Estimates, from a fitted model

Columns: ML-estimated band gap energy [eV]; ML-estimated Young's modulus E [gigapascals]; ML-estimated Debye temperature [kelvin]
Hg2Al0.95Pr0.05GaO5 = 2.90 110 290
SrSiHgO4 = 3.67 100 330
Ba2CdSe5 (space group Pnma) = 1.87 45 190
Cu0.28LaMg0.72OSe = 2.45 110 310
EuAgOS = 1.64 90 240
H2Be4B4O11 = 7.70 140 710
MnRu0.8Pt0.2Pb2O6 (space group Pm-3m, no. 221) = 0.93 120 280
RbInO2 = 3.63 130 360